Estimated by a model fitted to DFT

formula; symmetry; system; functional; result
rutile GeO2; -; C_i–Ag_Ge pair; estimated DFT-HSE06; E_bind (Ag_Ge^3- + C_i^+ → (Ag_Ge-C_i)^2-, positive means attraction) 2.01 eV
h-BN; -; V_B–Ti_B pair; ML-DFT-HSE06; E_bind (Ti_B^0 + V_B^- → (Ti_B-V_B)^-, positive means attraction) 3.24 eV
baddeleyite (ZrO2); -; Cu_i–La_Zr pair; ML-estimated DFT-HSE06; E_bind (La_Zr^- + Cu_i^- → (La_Zr-Cu_i)^2-, positive means attraction) 0.17 eV
Si; -; H_i–Cl_i pair; surrogate DFT-HSE06; E_bind (Cl_i^+ + H_i^- → (Cl_i-H_i)^0, positive means attraction) 1.72 eV
ZrSiO4; I41/amd; Ga on Si's site next to O on Zr's site; surrogate DFT-HSE06; E_bind (Ga_Si^- + O_Zr^0 → (Ga_Si-O_Zr)^-, positive means attraction) 0.62 eV
GaAs; -; Cl_i–As_Ga pair; estimated DFT-HSE06; E_bind (neutral defects, positive means attraction) 1.03 eV
AlAs; -; Li_i–Si_Al pair; ML-estimated DFT-HSE06; E_bind (Si_Al^+ + Li_i^+ → (Si_Al-Li_i)^2+, positive means attraction) -0.42 eV
o-HfO2; Pca2_1, No. 29; Sr_Hf–Se_O pair; ML-DFT-HSE06; E_bind (Se_O^0 + Sr_Hf^2- → (Se_O-Sr_Hf)^2-, positive means attraction) 0.33 eV
α-quartz SiO2; P3_221, No. 154; Sn_Si–Fe_Si pair; ML-predicted DFT-HSE06; E_bind (Fermi level at the conduction band minimum, positive means attraction) -0.75 eV
ordered Hf0.5Zr0.5O2; Pc, No. 7; S_O–Na_Zr pair, ordered arrangement of the alloy atoms; ML-estimated DFT-HSE06; E_bind (Na_Zr^3- + S_O^0 → (Na_Zr-S_O)^3-, positive means attraction) 0.53 eV
GaN; -; La_Ga–Cd_Ga pair; ML-predicted DFT-HSE06; E_bind (Cd_Ga^0 + La_Ga^0 → (Cd_Ga-La_Ga)^0, positive means attraction) 0.33 eV
ZnGaInO4; P2/m, No. 10; Sb_Ga–Ag_Ga pair, ordered arrangement of the alloy atoms; estimated DFT-HSE06; E_bind (Ag_Ga^2- + Sb_Ga^2+ → (Ag_Ga-Sb_Ga)^0, positive means attraction) 1.5 eV
wurtzite BeO; P63mc; Ge on Be's site next to Si on O's site; ML-predicted DFT-HSE06; E_bind (Ge_Be^2+ + Si_O^4+ → (Ge_Be-Si_O)^6+, positive means attraction) -2.86 eV
Ge; -; Mn_i–Te_Ge pair; ML-DFT-HSE06; E_bind (neutral defects, positive means attraction) 0.48 eV
ZnTe; -; H_i–Cl_i pair; ML-predicted DFT-HSE06; E_bind (Cl_i^- + H_i^- → (Cl_i-H_i)^2-, positive means attraction) -0.14 eV
β-Si3N4; P6_3/m, No. 176; Ga_N–C_Si pair; surrogate DFT-HSE06; E_bind (C_Si^- + Ga_N^- → (C_Si-Ga_N)^2-, positive means attraction) 3.57 eV
alpha-Al2O3; R-3c; Ga on O's site next to interstitial Cu; ML-estimated DFT-HSE06; E_bind (Ga_O^0 + Cu_i^+ → (Ga_O-Cu_i)^+, positive means attraction) 1.09 eV
4H-SiC; P6_3mc, No. 186; Ni_i–Bi_C pair; ML-estimated DFT-HSE06; E_bind (Bi_C^2+ + Ni_i^+ → (Bi_C-Ni_i)^3+, positive means attraction) -0.27 eV
Si2N2O; Cmc21; P on Si's site next to Se on O's site; ML-estimated DFT-HSE06; E_bind (P_Si^+ + Se_O^0 → (P_Si-Se_O)^+, positive means attraction) 0.51 eV
ZnO; -; Sb_Zn–Ge_Zn pair; ML-DFT-HSE06; E_bind (Fermi level at the valence band maximum, positive means attraction) -2.28 eV
beta-Ga2O3; -; F_i–Si_Ga pair; ML-estimated DFT-HSE06; E_bind (Fermi level at the host's own trapped hole's level, positive means attraction) -0.37 eV
AlN; -; Zn_Al–Mo_Al pair; surrogate DFT-HSE06; E_bind (Fermi level at the conduction band minimum, positive means attraction) -0.42 eV
bixbyite In2O3; Ia-3, No. 206; Zn_In–Sr_In pair; ML-predicted DFT-HSE06; E_bind (Sr_In^0 + Zn_In^0 → (Sr_In-Zn_In)^0, positive means attraction) 1.11 eV
InP; -; Mo_In–B_In pair; estimated DFT-HSE06; E_bind (B_In^0 + Mo_In^+ → (B_In-Mo_In)^+, positive means attraction) 0.06 eV
rhombohedral LaAlO3; R-3c; Hf on Al's site next to Ta on La's site; estimated DFT-HSE06; E_bind (Hf_Al^+ + Ta_La^- → (Hf_Al-Ta_La)^0, positive means attraction) 0.58 eV
diamond (C); -; Mn_i–Ge_C pair; estimated DFT-HSE06; E_bind (Fermi level at the conduction band minimum, positive means attraction) 0.74 eV
2H-WSe2; -; Sn_W–Si_W pair; ML-DFT-HSE06; E_bind (neutral defects, positive means attraction) 0.15 eV
rutile TiO2; P42/mnm; Ga on O's site next to Zn on Ti's site; estimated DFT-HSE06; E_bind (Ga_O^0 + Zn_Ti^2- → (Ga_O-Zn_Ti)^2-, positive means attraction) 0.51 eV
hexagonal La2O3; P-3m1; Y on La's site next to interstitial F; surrogate DFT-HSE06; E_bind (Y_La^0 + F_i^- → (Y_La-F_i)^-, positive means attraction) 0.23 eV
hafnon (HfSiO4); -; Sc_Hf–Ga_Si pair; ML-DFT-HSE06; E_bind (Ga_Si^- + Sc_Hf^- → (Ga_Si-Sc_Hf)^2-, positive means attraction) -0.34 eV
2H-MoS2; -; N_i–C_Mo pair; ML-estimated DFT-HSE06; E_bind (C_Mo^- + N_i^0 → (C_Mo-N_i)^-, positive means attraction) 2.14 eV